Estimated by a model fitted to DFT

ML-HSE06 run on monoclinic Ga2O3, nitrogen at an oxygen site paired with a sodium atom occupying a gallium site (remark: shallow levels aren't counted) finished: -2/-3 ionization level above the VBM = 3.62 eV
ML-predicted HSE06 run on monoclinic ZrO2, nearest-neighbour pair of interstitial C and Ba on the Zr sublattice (remark: shallow levels aren't counted) finished: transition level above valence band (+4/+2) = 0.69 eV